# A fitted model's guesses (not calculations)

CSTiZr [R-3c, rhombohedral] by ML-r2SCAN → E_f -1.45 eV per atom
AgBr6Fe2 [C2, monoclinic] by ML-r²SCAN+U+rVV10 → E_f -0.59 eV per atom